Surrogate-model predictions

film of trigonal BaZnO2(10-10) on trigonal SnSe2(0001) by estimated r2SCAN+rVV10 → work of separation 0.37 J/m²
Sn-terminated CaSnO3(010) (orthorhombic perovskite structure)/Fe(110) interface by estimated r2SCAN+rVV10 (remark: this method failed a lab check: a work of adhesion's change between two substrates) → work of separation 2.4 J/m²
film of hexagonal Co(10-10) on cubic TiIr3(100) by estimated r2SCAN+rVV10 → work of separation 4.82 J/m²
film of tetragonal Ta2B(101) on orthorhombic La3TaO7(001) by estimated r2SCAN+rVV10 (remark: this method failed a lab check: work of separation) → work of separation 2.94 J/m²
film of cubic TiIr3(110) on cubic ZnAl2O4(110) by estimated r2SCAN+rVV10 (remark: this method failed a lab check: work of separation) → work of separation 2.3 J/m²
film of cubic TiIr3(100) on tetragonal HfSiS(001) by estimated r2SCAN+rVV10 → work of separation 2.45 J/m²
film of tetragonal TlAlF4(001) on rock-salt KI(110) by estimated r2SCAN+rVV10 → work of separation 0.21 J/m²
PtSi(210) (MnP structure)/Ce(111) interface by estimated r2SCAN+rVV10 (remark: this method has passed no lab check, and failed one on pairs that react) → work of separation 3.11 J/m²